Machine-learning estimates, not calculations

ML-predicted r²SCAN+rVV10 predicts that P63/mmc Mg(0001) on P63/mmc PtSn(10-10) has a work per unit area to separate the interface into two free surfaces of 1.65 J m⁻².